Cl6Ni3O15Sb4Tm6: ML-estimated mean atomic volume = 15.9 Å³
At room temperature, Ge9Pd4Rh3Sr5 has an ML-estimated mean atomic volume of 20 Å³.
Recall: the ML-estimated volume per atom of AsCs9F5N3 is 30 Å^3.
By comparison, the ML-estimated average atomic volume of F5O2Sn2V is 14.33 Å^3.